{"compound": "amorphous Sb35S12Si16Se37", "method": "ML-r²SCAN+D3", "remark": "a learned potential made the glass", "formation energy [eV/atom]": -0.23}
{"compound": "Y-Ti-Fe compound Y4TiFe5", "space_group": "P4/mmm, #123", "method": "ML-DFT (r2SCAN)", "estimated band gap [eV]": 0.00}
{"compound": "Sb5Sn", "space_group": "Cmmm, #65", "method": "ML-DFT (r2SCAN)", "phonon-limited resistivity at 300 K [μΩ cm]": 22.9}
{"compound": "LiBaAsSe3", "space_group": "P-3", "system": "Sn on Ba's site", "method": "an ML model of the study of a defect (r²SCAN+rVV10, against HSE06's band edges)", "remark": "further charges may be stable", "defect's formation energy in mid-gap, under the growth that favours it [eV]": 0.56}
{"compound": "ScAl3C3", "space_group": "P63/mmc", "system": "V on Al's site, in the growth that favours it most", "method": "ML-r²SCAN with HSE06 band edges", "remark": "further charges may be stable", "formation energy with Fermi level in mid gap [eV]": 1.15}
{"compound": "ordered Rb3Y2ScTe4.5S1.5", "space_group": "P21/m, #11", "method": "ML-hybrid DFT (HSE06)", "estimated band gap [eV]": 1.67}
{"compound": "β-Al1.25In0.25Ga0.5O3/β-Al0.75In0.25GaO3 heterostructure grown on β-Ga2O3(001)", "method": "an ML model of a dielectric-dependent hybrid + spin-orbit coupling", "remark": "this method failed a lab check", "hole barrier from the first layer into the second [eV]": -0.18}
{"compound": "MnPtAl2", "space_group": "P4/mmm", "system": "(112) surface", "method": "ML-DFT (r2SCAN)", "work function [eV]": 4.57}